Surrogate-model predictions

When a cubic NaCl(100)/tetragonal Si3Ge(110) [diamond structure (100)] junction is calculated with estimated r²SCAN+rVV10, the work of separation is 0.27 J/m².